BaF6NiZn in No. 163, single Ni ↔ Zn site swap, charge: 0 | ML-r2SCAN meta-GGA | antisite pair formation energy (nearby sites) 0.21 eV
GeIn16O40Sr15 in No. 1, single In ↔ Sr site swap, charge: 0 | ML-r2SCAN meta-GGA | antisite pair formation energy (nearby sites) 0.71 eV
ScZr2N4 in I-42d, Zr and Sc on each other's sites, charge: 0 | ML-r2SCAN meta-GGA | antisite pair formation energy (nearby sites) -0.33 eV
BeCeN4Sc2 in No. 63, single Be ↔ Ce site swap, charge: 0 | ML-r2SCAN meta-GGA | antisite pair formation energy (nearby sites) 4.47 eV
CCo3Ga in No. 221, single Co ↔ Ga site swap, charge: 0 | ML-r2SCAN meta-GGA | antisite pair formation energy (nearby sites) 2.73 eV
ordered Cs0.5Rb0.5In4Ag in No. 21, single In ↔ Ag site swap, charge: 0 | ML-r2SCAN meta-GGA | antisite pair formation energy (nearby sites) 0.05 eV
ordered In0.5Ga0.5Pd in No. 225, single Pd ↔ In site swap, charge: 0 | ML-r2SCAN meta-GGA | antisite pair formation energy (nearby sites) 1.08 eV
orthorhombic Cu2GeMnSe4, single Mn ↔ Cu site swap, charge: 0 | ML-r2SCAN meta-GGA | antisite pair formation energy (nearby sites) 0.39 eV
Ba6La3MgO15Rh2 in No. 51, single Ba ↔ Mg site swap, charge: 0 | ML-r2SCAN meta-GGA | antisite pair formation energy (nearby sites) 2.74 eV
CoPt2S4 in No. 74, single Co ↔ Pt site swap, charge: 0 | ML-r2SCAN meta-GGA | antisite pair formation energy (nearby sites) -0.13 eV
Ru7V16Zr6 in No. 225, single Ru ↔ V site swap, charge: 0 | ML-r2SCAN meta-GGA | antisite pair formation energy (nearby sites) 0.23 eV
CaS in No. 221, single S ↔ Ca site swap, charge: 0 | ML-r2SCAN meta-GGA | antisite pair formation energy (nearby sites) 4.26 eV
EuGeO3 in Pnma, Eu and Ge on each other's sites, charge: 0 | ML-r2SCAN meta-GGA | antisite pair formation energy (nearby sites) 3.80 eV
BiAuHfTe4 in Pmn21, Au and Hf on each other's sites, charge: 0 | ML-r2SCAN+rVV10 | antisite pair formation energy (nearby sites) 1.37 eV
BaSr3Ga2 in Pmc21, Ba and Ga on each other's sites, charge: 0 | ML-r2SCAN meta-GGA | antisite pair formation energy (nearby sites) 1.50 eV
K2MnRh2S6 in No. 12, single K ↔ Mn site swap, charge: 0 | ML-r2SCAN+rVV10 | antisite pair formation energy (nearby sites) 3.77 eV